Within ML-r2SCAN+rVV10, MnF (P63/mmc) is found to have a shear modulus of 25.7 GPa.

Within ML-r2SCAN+rVV10, HgIn2Se3 (P3m1) is found to have a compression modulus of 28.4 GPa.

Within ML-r2SCAN with HSE06 band edges, the V3Pd/InAlP2(110) metal-semiconductor junction (remark: this method failed a lab check) is found to have an electron barrier height of 0.96 eV.

The (101) surface of SmCrFeSi2 (P4/nmm) was studied in ML-r2SCAN meta-GGA, where its work function Φ equals 3.17 eV.

Ta63MoN64 (I4/mmm) was studied in ML-DFT (PBEsol), where its compression modulus equals 354 GPa.

Within ML-r2SCAN meta-GGA, the (112) surface of CaTh(AsO4)2 (I-4m2) is found to have an ionization potential of 6.77 eV.

Within ML-HSE06 hybrid DFT, H19C13Br2N5 (C2/m) is found to have an estimated E_gap of 3.72 eV.

Within ML-r2SCAN with HSE06 band edges, P on Si's site in Ba2Sr2MgSiTe4S2 (Pmmm) (remark: further charges may be stable) is found to have a (+1/0) defect level above the top of the valence band of 0.89 eV.

Cu2PdIn3 (P63/mmc) was studied in ML-r2SCAN meta-GGA, where its formation energy per atom equals -0.18 eV per atom.

CaY2S2F4 (I4/mmm) was studied in ML-r2SCAN meta-GGA (remark: without LO-TO splitting), where its top zone-centre optical mode equals 429 1/cm.

Within ML-r2SCAN+rVV10, cubic TlBr(100) deposited on rhombohedral RbErS2(10-11), coincidence cell 3 (remark: this method failed a lab check) is found to have a work of interfacial separation of 0.38 J m-2.

Within ML-r2SCAN meta-GGA, C6H18I6N2Pb (P21/c) is found to have a directionally averaged lattice thermal conductivity κ_l at room temperature for a monoisotopic composition (Peierls–Boltzmann equation, r2SCAN) of 0.69 W m-1 K-1.